Machine-learning estimates, not calculations

* AuSn (0001) [P63/mmc]/CaCd2As2 (0001) [P-3m1] interface: surrogate r²SCAN+rVV10 (remark: this method failed a lab check: work of separation) interface separation energy 1.64 J m⁻²
* CdO (100) [Fm-3m]/CuI (110) [F-43m] interface: surrogate r²SCAN+rVV10 interface separation energy 0.43 J m⁻²
* Y2C (0001) [R-3m]/Ce2N2Se (01-11) [P-3m1] interface: surrogate r²SCAN+rVV10 (remark: this method failed a lab check: work of separation) interface separation energy 2.18 J m⁻²
* NbB2 (10-11) [P6/mmm]/Ga2O3 (100) [C2/m] interface: surrogate r²SCAN+rVV10 (remark: this method failed a lab check: work of separation) interface separation energy 0.8 J m⁻²
* P-6m2 NbN(10-11) on P6/mmm YSi2(11-20): surrogate r²SCAN+rVV10 interface separation energy 2.82 J m⁻²
* P42/mnm GeO2(100) on Fm-3m SnTe(100): surrogate r²SCAN+rVV10 interface separation energy 0.55 J m⁻²
* Lu2Sn2O7 (110) [Fd-3m]/Rb2PbCl6 (110) [Fm-3m] interface: surrogate r²SCAN+rVV10 interface separation energy 0.39 J m⁻²
* TiSi2 (001) [Fddd]/Nb3Te (111) [Pm-3n] interface: surrogate r²SCAN+rVV10 interface separation energy 3.65 J m⁻²
* TaN (10-10) [P-62m]/Ta2C (10-10) [P-3m1] interface: surrogate r²SCAN+rVV10 interface separation energy 5.64 J m⁻²
* LaNbO4 (110) [C2/c]/BiTaO4 (110) [Pnna] interface: surrogate r²SCAN+rVV10 interface separation energy 1.31 J m⁻²
* Mo5Si3 (110) [I4/mcm]/Ti3B4 (001) [Immm] interface: surrogate r²SCAN+rVV10 interface separation energy 3.51 J m⁻²
* MgCu2 (111) [Fd-3m]/RhF3 (0001) [R-3c] interface: surrogate r²SCAN+rVV10 (remark: this method failed a lab check: work of separation) interface separation energy 4.71 J m⁻²
* Sr3SnO (100) [Pm-3m]/SiO2 (110) [I-42d] interface: surrogate r²SCAN+rVV10 (remark: this method failed a lab check: work of separation) interface separation energy 2.34 J m⁻²
* Pm-3m YPt3(111) on P63/m Ba4Ta2O9(0001): surrogate r²SCAN+rVV10 (remark: this method failed a lab check: work of separation) interface separation energy 1.23 J m⁻²
* KHoS2 (0001) [R-3m]/SrGa2Te4 (110) [Cccm] interface: surrogate r²SCAN+rVV10 interface separation energy 0.47 J m⁻²
* TmTl (110) [Pm-3m]/CaSnF6 (01-12) [R-3] interface: surrogate r²SCAN+rVV10 (remark: this method failed a lab check: work of separation) interface separation energy 2.4 J m⁻²
* Al (100) [Fm-3m]/Pd3S (001) [Cmcm] interface: surrogate r²SCAN+rVV10 interface separation energy 3.36 J m⁻²
* Fm-3m Co(110) on Fm-3m CrN(100): surrogate r²SCAN+rVV10 (remark: this method failed a lab check: work of separation) interface separation energy 2.29 J m⁻²
* P4/mmm MnIr(101) on P4/mmm TaRu(110): surrogate r²SCAN+rVV10 interface separation energy 4.67 J m⁻²
* Pd2Si (11-21) [P-62m]/MoS2 (0001) [P63/mmc] interface: surrogate r²SCAN+rVV10 (remark: this method failed a lab check: work of separation) interface separation energy 0.67 J m⁻²
* LaMg3 (100) [Fm-3m]/Mo3Si (100) [Pm-3n] interface: surrogate r²SCAN+rVV10 interface separation energy 2.76 J m⁻²
* TiB (001) [Pnma]/YbHg (111) [Pm-3m] interface: surrogate r²SCAN+rVV10 interface separation energy 2.45 J m⁻²
* Hf3AlN (001) [Cmcm]/Ta5Si3 (211) [I4/mcm] interface: surrogate r²SCAN+rVV10 interface separation energy 3.49 J m⁻²
* Ir2P (111) [Fm-3m]/ZnV2O6 (001) [C2/m] interface: surrogate r²SCAN+rVV10 (remark: this method failed a lab check: work of separation) interface separation energy 1.04 J m⁻²
* AlInAs2 (100) [P-4m2] [zincblende (110)]/AlInP2 (112) [P-4m2] [zincblende (110)] interface: surrogate r²SCAN+rVV10 interface separation energy 1.96 J m⁻²
* Ca4P2O (001) [I4/mmm]/CaSO4 (010) [Cmcm] interface: surrogate r²SCAN+rVV10 interface separation energy 0.4 J m⁻²
* C2/m CuAl(001) on Pnma CaZrO3(001): surrogate r²SCAN+rVV10 (remark: this method failed a lab check: work of separation) interface separation energy 1.43 J m⁻²
* TaN-ended ε-Fe2N-type Ta2N (10−11) with an Y (0001) overlayer: surrogate r²SCAN+rVV10 (remark: this method has passed no lab check, and failed one on pairs that react) work of interfacial separation per unit area 3.1 J m⁻²
* VN (100) [Fm-3m]/Mo3Te4 (01-12) [R-3] interface: surrogate r²SCAN+rVV10 interface separation energy 0.59 J m⁻²
* YSe (100) [Fm-3m]/BiCuS2 (001) [Pnma] interface: surrogate r²SCAN+rVV10 (remark: this method failed a lab check: work of separation) interface separation energy 1.67 J m⁻²
* Mg2Ge (110) [Fm-3m]/RbYS2 (10-14) [R-3m] interface: surrogate r²SCAN+rVV10 interface separation energy 0.8 J m⁻²
* Ba3P4 (110) [Fdd2]/BaTiO3 (11-20) [R3m] interface: surrogate r²SCAN+rVV10 interface separation energy 1.01 J m⁻²